At the ML-r²SCAN level, a (10-10)-oriented surface of hexagonal Mn4Ti3Ca3K6O18 [P-62m] shows a specific surface energy of 0.88 J/m².
At the ML-HSE06 level, rhombohedral Ba2Si15H18Os [R3] shows an estimated energy gap of 2.81 eV.
At the ML-r2SCAN+rVV10 level, orthorhombic WMnTa [Fmm2] shows a heat of formation of 0.01 eV per atom.
At the ML-r2SCAN+rVV10 level, tetragonal NpNaF6 [P42/m] shows a bulk modulus K of 33.3 GPa.
According to ML-r2SCAN with hybrid band edges, a-Y0.9Mg0.1O1.05N0.26 on GaN (remark: a learned potential made the glass; this method failed a lab check) has a CBO (Y0.9Mg0.1O1.05N0.26 − GaN) of 0.99 eV.
At the ML-r2SCAN+rVV10 with HSE06 band edges level, the monoclinic Cu2SnS3(010)/orthorhombic K2Se3(100) heterojunction shows a VBO (Cu2SnS3 − K2Se3) of 0.49 eV.
At the ML-HSE06 level, rhombohedral Fe2Be2GeSiO8 [R3] shows an ε_inf of 3.15.
According to ML-r²SCAN, a (01-1)-oriented surface of monoclinic Ir2ZnTe6 [C2/m] has a specific surface energy of 0.41 J/m².
At the ML-HSE06 level, Rb2Bi2Si3O10 [Aea2] shows an ε_inf of 3.03.
At the ML-HSE06 level, amorphous Sb15Te51Se34 (remark: a learned potential made the glass) shows an estimated Eg excluding tail states of 1.25 eV.
At the ML-r2SCAN+rVV10 level, monoclinic PrY2H18C15O21 [C2/m] (remark: 4f levels left out) shows an estimated energy gap of 2.94 eV.
At the ML-r²SCAN level, orthorhombic MgS2 [Imma] shows an estimated energy gap of 1.89 eV.
At the ML-r²SCAN level, monoclinic ScGaO3 [C2/m] shows a low-frequency dielectric constant of 12.7.
According to ML-r2SCAN+rVV10, Pt3Ge4IrSe4 [P1] has an estimated energy gap of 0.00 eV.
According to ML-HSE06 + spin-orbit coupling, the Ge/In0.0625Ga0.9375As0.9375P0.0625 heterojunction grown on In0.25Al0.75As(001) (remark: this method failed a lab check) has a CBO (In0.0625Ga0.9375As0.9375P0.0625 − Ge) of 0.03 eV.
At the ML-r2SCAN+rVV10 level, double-layer Sb2Se3 (remark: this method failed a lab check) shows an ideal work of separation of 0.302 J/m².
At the ML-r2SCAN+rVV10, averaged at 300 K level, hexagonal GaZn2ScBa6O11 [P63/mmc] shows an average effective mass of holes of 3.05 m0.
According to ML-HSE06 + spin-orbit coupling, Al0.125Ga0.875As0.4375Sb0.5625/AlAs on InP(001) (remark: this method failed a lab check) has a VBO (Al0.125Ga0.875As0.4375Sb0.5625 − AlAs) of 0.84 eV.
According to ML-HSE06, Sr2PoSeF2 [Cmce] has an estimated energy gap of 1.45 eV.
At the ML-r2SCAN+rVV10 level, tetragonal SnZnBeMgGe2P6 [I-4] shows an effective mass of electrons of 0.45 m0.
According to ML-r²SCAN, Al3Pt on a-HfSiO4 (remark: a learned potential made the glass; this method failed a lab check) has an effective gate work function φm,eff of 3.95 eV.
According to ML-r2SCAN+rVV10, fcc Co(111) on orthorhombic LaRh(010) (remark: this method failed a lab check) has a work of separation W_sep of 2.50 J/m².
At the ML-HSE06 level, melt-quenched amorphous SiS (atomic ratio Si:S = 5:95) (remark: a learned potential made the glass) shows an estimated Eg excluding tail states of 3.41 eV.
According to ML-r2SCAN with HSE06's shift, melt-quenched amorphous B–Zn–O–N (26.6 at.% B, 20.1 at.% Zn, 40 at.% O and 13.3 at.% N) (remark: a learned potential made the glass; this method failed a lab check) has an estimated Tauc bandgap Eg of 4.21 eV.
According to ML-GGA-PBEsol, a (012)-oriented surface of orthorhombic Co6NbTi5 [Immm] has a work function of 3.83 eV.
According to ML-r2SCAN+U, a (40-1)-oriented surface of monoclinic SrTeCl [C2/m] has a specific surface energy of 0.24 J/m².
According to ML-r²SCAN, largely disordered HfPt on amorphous ZrO2 (remark: a learned potential made the glass; this method failed a lab check) has an effective gate work function φm,eff of 3.66 eV.
According to ML-r²SCAN, a (110)-oriented surface of orthorhombic VSr5N5 [Pbcm] has an ionisation energy of 2.04 eV.
At the ML-r²SCAN level, Ba8Y2Ag3Pt [P4/mmm] shows an intraband plasma frequency of 1.91 eV.
According to ML-r2SCAN+rVV10, tetragonal CdMg9K17OF35 [I4mm] has a heat of formation of -3.38 eV per atom.
According to ML-r2SCANh, tetragonal Cu4Hg3Mg8SrS16 [I-42m] has a heat of formation of -1.08 eV per atom.
At the ML-r2SCAN+rVV10 level, tetragonal ReCsXeO2F6 [P-421m] shows an effective mass of electrons of 24.2 m0.